Values estimated by a neural network for real and hypothetical materials (not simulated directly).

Calculations on Na3AgTa2Nb2O12 in Pn-3, no. 201 with ML-HSE06 (remark: without LO-TO splitting) yield a highest-frequency Γ mode without LO–TO splitting of 946 cm^-1.